Approximate values from a learned model:

When tetragonal Gd6 Mg1 O9 S6 Tc2 (#81) (temp. 300 K) is calculated with ML-DFT (r2SCAN), the κ_lat without phonon-isotope scattering is 2.98 W m-1 K-1. We ran ML-r2SCAN with HSE06's shift on amorphous Al2O3-ZrO2-SiO2 (26.9 mol% ZrO2 and 23.9 mol% SiO2, balance Al2O3) (remark: a learned potential made the glass; this method failed a lab check) and found that its predicted optical band gap Eg from the Tauc plot is 5.64 eV. When triclinic C10H13CuN3O7 (#2) is calculated with ML-r2SCAN+rVV10 (remark: without LO-TO splitting), the maximum zone-center phonon frequency (no LO-TO splitting) is 3516 cm-1. When Ba0.5Sr0.5Zr0.25Sn0.75O3/KTaO3 on SrTiO3(001) is calculated with an ML model of a dielectric-dependent hybrid with spin–orbit coupling (remark: this method failed a lab check), the valence band offset ΔEv (positive if lower in KTaO3) is -0.20 eV. When Bi (0001) on top of Mo2C (110) is calculated with ML-r2SCAN+rVV10 (remark: this method failed a lab check), the separation work is 1.99 J m⁻². When the orthorhombic Cs2 Hg1 S2(201) surface (#55) is calculated with ML-r2SCAN+rVV10, the surface energy σ is 0.26 J m⁻². When the monoclinic Al13 Rh4(110) surface (#12) is calculated with ML-DFT (r2SCAN), the surface energy σ is 1.42 J m⁻². When Ag (111) on a SiO2 (110) [I-42d] substrate is calculated with ML-r2SCAN+rVV10 with HSE06 band edges (remark: this method failed a lab check), the Schottky barrier Φn is 3.51 eV. We ran ML-r2SCAN+rVV10 with HSE06 band edges on a KTaO3 (110)/ScAlN2 (100) [wurtzite (11-20)] heterostructure and found that its valence band offset ΔEv (positive if lower in ScAlN2) is -2.35 eV. We ran ML-DFT (r2SCAN) on monoclinic Cr1 Li2 S4 Ti1 (#10) and found that its predicted band gap Eg is 0.00 eV. We ran ML-DFT (r2SCAN) on Au in Cu at 900 K and found that its grain-boundary segregation free energy ΔG_seg is -0.32 eV. When orthorhombic La3 O16 V4 Y1 (#21) is calculated with ML-hybrid DFT (HSE06), the predicted band gap Eg is 4.63 eV.